ML estimates for known or invented materials.

Calculations on cubic double perovskite Sr2AlSbO6 with ML-r²SCAN yield a glass limit of κ_lat of 1.79 W/m-K. Calculations on Co5SiSe2 [I4/mmm] with ML-r²SCAN+rVV10 (remark: probably metallic, and in good metals electrons carry most of the heat) yield a glass limit of κ_lat of 0.795 W/m-K.